Estimates, from a fitted model

# ML-estimated atomic volume [Å^3]; ML-estimated hardness [GPa]; ML-estimated Young's modulus [GPa]; ML-estimated thermal conductivity κ [W/m·K]; ML-estimated modulus of rigidity [gigapascals]
TiGe | 16.1 8.4 200 7.8 77
OTi9Se6BrN2 | 16.6 5.1 120 2.07 49
Na7VAs4 | 24 2.35 36 1.49 14
B3P2H15Ru6O | 8.6 4.24 80 4.50 33
Ag2H10C5N4O2 | 10.1 1.47 20 1.17 7.6
Rb3Tb2I9 | 44 0.59 16 0.435 6.4
Ce2Ba9PdGe2 | 43 0.98 22 0.423 8
Ba3La2Sc2S2O5 | 19.8 4.84 100 7.4 41
TaMnRhAl | 14.0 10.5 320 12.3 130
In3AlSb4 | 33 3.02 60 5.3 24
PAsSe | 25 1.56 30 3.42 12
NbH5C2SeF5 | 11.9 1.82 18 1.28 7.0
Rb3CeF6 | 22 1.94 36 1.12 14
CaK2V2SO10 (#1) | 15.3 3.34 55 1.63 22
AgP2H8SeN7O2 | 10.6 1.10 24 1.07 9
Li0.95In0.05PS3 | 21 1.61 28 2.02 11
Na3Cu4As3H12O19 | 10.2 2.98 61 2.22 23
CsMoOPO4Cl | 18.6 3.38 38 2.21 15
double perovskite MgNd2TiO6 | 11.9 10.1 220 3.10 90
Ce5Pb3Cl | 30 2.03 67 0.90 26
Gd2Bi | 30 1.82 72 5.3 28
MnCu6C4H6O3 | 11.5 3.79 49 2.41 19
Ge2Hg6O7 | 17.1 2.28 55 1.36 21
VCdLiO4 | 12.3 4.49 90 3.00 35
YbCoSi2N3F5 | 13.0 8.6 120 3.54 44
PbBr4 | 36 0.420 13 0.55 4.9